Surrogate-model predictions

Crystal & Method & Remark & Work of separation [J m-2] \\
\hline
TiGa$_3$(112) covered by HfN(100) & surrogate r2SCAN+rVV10 & - & 2 \\
Sb$_2$Te(0001) covered by NiB(111) & surrogate r2SCAN+rVV10 & - & 1 \\
Ba$_2$ZnN$_2$(101) covered by Cu(111) & surrogate r2SCAN+rVV10 & this method failed a lab check: work of separation & 0.8 \\
ZrSe$_2$(0001) covered by ScPd$_3$(100) & surrogate r2SCAN+rVV10 & this method failed a lab check: work of separation & 1.5 \\
P4/mmm CoPt(001) on Pnma Cs2S(101) & surrogate r2SCAN+rVV10 & this method failed a lab check: work of separation & 0.6 \\
P63/mmc Ti2GaC(0001) on Imma BaAg2(011) & surrogate r2SCAN+rVV10 & - & 2.1 \\
ZrRh$_3$(100) covered by SrGa$_4$(112) & surrogate r2SCAN+rVV10 & - & 3.8 \\
TiRu(110) covered by Mo$_2$GaC(0001) & surrogate r2SCAN+rVV10 & - & 5.4 \\
VN(100) covered by tetragonal YSi$_2$(001) & surrogate r2SCAN+rVV10 & - & 1.8 \\
I41/amd Sn(110) on P63/mmc Sr(0001) & surrogate r2SCAN+rVV10 & - & 1.8 \\
I4/mmm Mn2Au(001) on P63/mmc Ru(0001) & surrogate r2SCAN+rVV10 & - & 4 \\
Mo$_5$Si$_3$(101) covered by NbSb$_2$(10-1) & surrogate r2SCAN+rVV10 & - & 2.3 \\